Q: What does ML-HSE06+SOC give for GaAs/In0.875Ga0.125As0.3125P0.6875 on Ge(110) (remark: this method failed a lab check)?
A: The conduction band step from GaAs to In0.875Ga0.125As0.3125P0.6875 is -0.20 eV.

Task: estimate the ML-HSE06+SOC result for the interface of ZnSe with InAs0.125P0.875, (110) orientation, at the in-plane lattice constant of GaSb (remark: this method failed a lab check).
Answer: conduction band step from ZnSe to InAs0.125P0.875 -0.16 eV